amorphous Y0.6Ge0.4O1.24N0.31 on monolayer MoSe2 was studied in ML-r²SCAN with hybrid band edges (remark: a learned potential made the glass; this method failed a lab check), where its electron barrier from MoSe2 into Y0.6Ge0.4O1.24N0.31 equals 1.99 eV.

Within ML-DFT-r2SCAN, amorphous Ta27Si41Al12Ti20 (remark: a learned potential made the glass; the modulus is about 15% above a fully relaxed glass's) is found to have a modulus of elasticity in tension of 174 GPa.

Within ML-DFT-r2SCAN, Sn16SeS31(02-21) surface (R3m) is found to have an E_surf of 0.39 J/m2.

Within ML-DFT-r2SCAN, the (010) surface of ZnCrO4 (Cmcm) (from the bulk band edges) is found to have an E_vac − E_VBM of 8.74 eV.

amorphous Si80Y13B7 oxynitride with 48% N was studied in ML-r²SCAN with HSE06's shift (remark: a learned potential made the glass; this method failed a lab check), where its predicted Eg (Tauc) equals 4.81 eV.

Within ML-r²SCAN, quasi-harmonic to first order, Ni5Zn (Im-3m) is found to have a direction-averaged linear expansion coefficient αL(300 K) computed with the r2SCAN functional of 12.1 ppm/°C.

Within ML-r²SCAN with HSE06 band edges, TiNi in contact with Ga2AsSb (001) (remark: this method failed a lab check) is found to have an n-type Schottky barrier height of 0.01 eV.

Within an ML model of a learned potential, non-crystalline Si0.64Mg0.32Ti0.04O1.12N0.373 is found to have a density of 2.69 g/cc.